{"compound": "amorphous SiO2/HfO2 stack with an oxide layer whose cations are 50% indium and 50% molybdenum", "method": "ML-r2SCAN", "remark": "a learned potential made the glass; this method failed a lab check; the HfO2 is largely crystalline", "gate threshold voltage shift [V]": -0.205}
{"compound": "FeB4 on AlGaSb2(001)", "method": "ML-r2SCAN with HSE06 band edges", "remark": "this method failed a lab check", "Schottky barrier height for electrons [eV]": 0.46}